These calculated values have been blurred a little, so none is exact

We ran approximate HSE06 hybrid DFT on V_{N}–Hᵢ in zinc-blende BN (remark: the atom fills the vacancy; v_N–H_i can rearrange into a lower defect) and found that its transition level above valence band (+2/+1) is 3.08 eV.